orthorhombic NaAlF4 (010) covered by cubic MgAu (110)
functional: ML-r2SCAN+rVV10 with HSE06 band edges
remark: this method failed a lab check
φBn: 2.1 eV

I4/mmm TiAl3(101) on Fm-3m K2Te(111)
functional: ML-r2SCAN+rVV10 with HSE06 band edges
remark: this method failed a lab check
φBn: 0.3 eV

cubic MgS (100) covered by tetragonal NbPd3 (001)
functional: ML-r2SCAN+rVV10 with HSE06 band edges
remark: this method failed a lab check
φBn: 0.7 eV

tetragonal RuIn3 (001) covered by monoclinic Nb6C5 (021)
functional: ML-r2SCAN+rVV10 with HSE06 band edges
remark: this method failed a lab check
φBn: 0.2 eV

Fm-3m Al(110) on Pm-3m CsBr(110)
functional: ML-r2SCAN+rVV10 with HSE06 band edges
remark: this method failed a lab check
φBn: 2.2 eV

sulvanite-type Cu3VSe4 (110) covered by hexagonal MoC (10-10), lattice match 2
functional: ML-r2SCAN+rVV10 with HSE06 band edges
remark: this method failed a lab check
φBn: 0.9 eV

monoclinic SrNb2O6 (101) covered by monoclinic MoO2 (010)
functional: ML-r2SCAN+rVV10 with HSE06 band edges
remark: this method failed a lab check
φBn: 1.2 eV

antiperovskite Sr3BiN (110) covered by tetragonal Nb5Si3 (110)
functional: ML-r2SCAN+rVV10 with HSE06 band edges
remark: this method failed a lab check
φBn: 0.1 eV